{"compound": "monoclinic TaW2Co2SiN3", "space_group": "No. 14", "method": "ML-r2SCAN", "E_form [eV atom⁻¹]": -0.57}
{"compound": "orthorhombic Y2Hf3O", "space_group": "No. 69", "method": "ML-r2SCAN", "ωp [eV]": 2.37}
{"compound": "LiB13C2", "space_group": "Imma", "system": "Zn on C's site, in the growth that favours it most", "method": "ML-r2SCAN with HSE06 band edges", "remark": "further charges may be stable", "formation energy for EF in the middle of the band gap [eV]": 3.35}
{"compound": "monoclinic Gd24ScGa7O48", "space_group": "No. 8", "method": "ML-r2SCAN", "hole mass [mₑ]": 7.6}
{"compound": "C-doped Al at 700 K", "method": "ML-r2SCAN", "grain-boundary segregation free energy ΔG_seg [eV]": -0.46}
{"compound": "triclinic C4H12Cu3Mo2N2O10", "space_group": "No. 2", "method": "ML-r2SCAN+U", "shear modulus of elasticity [GPa]": 18.3}
{"compound": "Al0.625Ga0.375As0.5Sb0.5/AlSb on a (001) In0.8125Al0.1875Sb substrate", "method": "ML-HSE06 with spin–orbit coupling", "remark": "this method failed a lab check", "VBO (Al0.625Ga0.375As0.5Sb0.5 − AlSb) [eV]": 0.16}
{"compound": "Li2Ca3O4", "space_group": "C2/m", "method": "ML-GW (G₀W₀@r2SCAN)", "estimated Eg [eV]": 6.51}
{"compound": "LiBH4·H2O", "space_group": "P21/c", "system": "(10-2) surface", "method": "ML-r2SCAN+rVV10", "E_vac − E_VBM [eV]": 7.39}
{"compound": "K3Ba6Sr4F23", "space_group": "Pm", "method": "ML-r2SCAN", "ε∞": 2.19}
{"compound": "monoclinic SbO2F", "space_group": "No. 14", "method": "ML-r2SCAN+rVV10", "shear modulus of elasticity [GPa]": 52}
{"compound": "Ca3Cu4Sn4", "space_group": "Immm", "method": "ML-r2SCAN", "E_form [eV atom⁻¹]": -0.41}
{"compound": "ScMoO4", "space_group": "P-1", "method": "ML-r2SCAN0", "static dielectric constant κ": 20.9}
{"compound": "tetragonal AlCrSbO6", "space_group": "No. 113", "system": "(001) slab", "method": "ML-PBEsol", "work function Φ [eV]": 6.67}
{"compound": "Co (0001)/TaN-terminated Ta2N (−12−11) stack", "method": "ML-r2SCAN+rVV10", "remark": "this method failed a lab check", "W_sep [J m-2]": 4.24}
{"compound": "monoclinic Rb6Bi10S11O27F14", "space_group": "No. 8", "method": "ML-HSE06", "ε∞": 3.31}